Rough figures, taken from calculations and perturbed at random

approximate HSE06 gives the Se_Si substitutional defect and an extra H atom between lattice sites side by side in Si-I an energy gain upon Se_Si(0) + H_i(+1) → Se_Si–H_i(+1) of 2.38 eV. approximate HSE06 predicts that the F_O-Mg_Hf pair in monoclinic HfO2 has a neutral-state association energy of 4.84 eV. approximate HSE06 gives B in place of one Al atom paired with the N vacancy in wurtzite AlN [P63mc] (remark: B_Al–v_N(-3) can rearrange into a lower defect; B_Al–v_N can rearrange into a lower defect) a binding energy when E_F lies at the conduction band's bottom of 0.85 eV. approximate HSE06 predicts that a single B atom replacing Si with P occupying one C site as its nearest neighbour in 4H-SiC (remark: B_Si–P_C(0) can rearrange into a lower defect) has a binding energy for E_F pinned at the valence band's top of 1.13 eV. approximate HSE06 predicts that a nearest-neighbor pair of a H atom at an interstitial site and a H interstitial in β-Si3N4 has a binding energy of the +2 complex of -0.15 eV. approximate HSE06 predicts that iron in place of one gallium atom beside cadmium in place of one gallium atom in wurtzite GaN [P63mc] has a reaction energy gain for Cd_Ga(+1) + Fe_Ga(0) → Cd_Ga–Fe_Ga(+1) of 0.29 eV. approximate HSE06 gives substitutional nitrogen on the oxygen sublattice next to an Y_Ti substitution in anatase TiO2 an association energy for N_O(-1) + Y_Ti(-1) → N_O–Y_Ti(-2) of -0.68 eV. approximate HSE06 gives a complex of As at a site normally held by Si and the P_Ge substitutional defect at nearest-neighbour separation in SiGe, ordered as zinc blende (the real alloy is random) (remark: As_Si–P_Ge can rearrange into a lower defect) a binding energy (positive if they attract) (As_Si(+1) + P_Ge(+1) + 2 e⁻ → As_Si–P_Ge(0)) of 0.61 eV. approximate HSE06 predicts that a vacant O site as a nearest neighbour of substitutional La on the Al site in α-Al2O3 (remark: a lower state of La_Al–v_O(+3) may be missing) has a pair binding energy at total charge +3 of 1.99 eV. approximate HSE06 gives a vacancy of S next to a vacancy of S in 2H-MoS2 a binding energy (attraction positive) for v_S(-1) + v_S(0) → v_S–v_S(-1) of 0.26 eV. approximate HSE06 predicts that Si on In's site next to Si on In's site in zinc-blende InP has an energy released by the reaction Si_In(+1) + Si_In(+1) → Si_In–Si_In(+2) of -0.48 eV. approximate HSE06 predicts that Si in place of one Al atom next to a V_La vacancy in rhombohedral LaAlO3 (remark: the host may rearrange around Si_Al–v_La(0)) has a binding energy (positive if they attract) (Si_Al(+1) + v_La(-1) → Si_Al–v_La(0)) of 0.19 eV. approximate HSE06 predicts that the N_O-V_O complex in wurtzite ZnO has a binding energy (positive if they attract) (N_O(0) + v_O(+2) → N_O–v_O(+2)) of 0.16 eV. approximate HSE06 predicts that Ga on Sn's site next to Zn on Sn's site in rutile SnO2 [P42/mnm] has a binding energy (positive if they attract) (Ga_Sn(-1) + Zn_Sn(-1) → Ga_Sn–Zn_Sn(-2)) of 0 eV. approximate HSE06 predicts that a vacancy left by a missing O atom as a nearest neighbour of N occupying one O site in monoclinic ZrO2 [P21/c] has a binding energy (positive if they attract) (Fermi level at the conduction band's bottom) of 0.13 eV. approximate HSE06 predicts that the W vacancy next to Nb occupying one W site in bulk 2H-WSe2 has a stabilization energy of the pair in Nb_W(-1) + v_W(0) + h⁺ → Nb_W–v_W(0) of 0.85 eV. approximate HSE06 gives the first-neighbour pair formed by Be at a site normally held by Ga and one N atom in place of a host O atom in β-Ga2O3 [C2/m] (remark: the host may rearrange around Be_Ga–N_O(+3)) an energy released by the reaction Be_Ga(0) + N_O(+3) → Be_Ga–N_O(+3) of 1.97 eV. approximate HSE06 predicts that Te on P's site next to a vacancy of Ga in zinc-blende GaP (remark: v_Ga can rearrange into a lower defect) has a binding energy (positive if they attract) (Te_P(+1) + v_Ga(0) → Te_P–v_Ga(+1)) of 1.3 eV. approximate HSE06 predicts that the nearest-neighbour configuration of substitutional N on the O site and N on the O sublattice in bixbyite Sc2O3 has a reaction energy gain for N_O(0) + N_O(+1) → N_O–N_O(+1) of 3.09 eV. approximate HSE06 predicts that a complex of As replacing a Ge atom and a F atom at an interstitial site in diamond-cubic Ge [Fd-3m] has a binding energy in the neutral charge state of 1.57 eV. approximate HSE06 predicts that B at a site normally held by Ga and an interstitial H atom on neighbouring sites in zinc-blende GaAs [F-43m] has a binding energy (positive if they attract) (B_Ga(0) + H_i(-1) → B_Ga–H_i(-1)) of 0.95 eV. approximate HSE06 gives Ge at a site normally held by Y next to substitutional Ge on the Y site in cubic Y2O3 [Ia-3] a stabilization energy of the pair in Ge_Y(-1) + Ge_Y(-1) → Ge_Y–Ge_Y(-2) of 0.62 eV. approximate HSE06 gives the F_O-V_Zr complex in zircon, ZrSiO4 (remark: the host may rearrange around F_O–v_Zr(+1); the host may rearrange around v_Zr(0)) an energy gain upon F_O(+1) + v_Zr(0) → F_O–v_Zr(+1) of 1.13 eV. approximate HSE06 predicts that Ga on Hf's site next to Sc on Hf's site in HfZrO4 [Pc] (an ordered alloy) (remark: the host may rearrange around Ga_Hf–Sc_Hf(+1); a lower state of Ga_Hf–Sc_Hf(+1) may be missing; the host may rearrange around Ga_Hf(+1); the host may rearrange around Sc_Hf(+1)) has a binding energy for E_F pinned at the host's own trapped hole's level of 0.63 eV. approximate HSE06 predicts that a complex of interstitial H and a vacant Sr site at nearest-neighbour separation in tetragonal SrTiO3 [I4/mcm] (remark: sensitive to the host's soft mode; the perfect host can distort, which the reference lacks; the host may rearrange around v_Sr(0)) has a binding energy (positive if they attract) (between neutral defects) of 3.49 eV. approximate HSE06 gives Mg at a site normally held by Si as a nearest neighbour of the C-on-Si substitution in α-quartz SiO2 (remark: C_Si–Mg_Si can rearrange into a lower defect) a binding energy for C_Si(0) + Mg_Si(-1) → C_Si–Mg_Si(-1) of 1.36 eV. approximate HSE06 predicts that the N_O-Zn_In pair in bixbyite In2O3 [Ia-3] has a binding energy (positive if they attract) (Fermi level at mid-gap) of 2.27 eV. approximate HSE06 predicts that the first-neighbour pair formed by one P atom in place of a host Ge atom and the F_O substitutional defect in α-quartz GeO2 [P3121] (remark: F_O–P_Ge(0) has rearranged away from the named sites) has a E_B (neutral) of 2.04 eV. approximate HSE06 gives Y on the La sublattice as a nearest neighbour of Si at a site normally held by La in hexagonal La2O3 (remark: Si_La–Y_La(-1) has rearranged away from the named sites; the host may rearrange around Si_La–Y_La(-1); a level of Y_La(-1) may be missing) a binding energy (Fermi level at the conduction band's bottom) of -0.02 eV. approximate HSE06 predicts that the Ga_Zn-V_O pair in InGaZnO4 [P2/m] (an ordered alloy) has a complex binding energy for total charge +1 of -0.45 eV.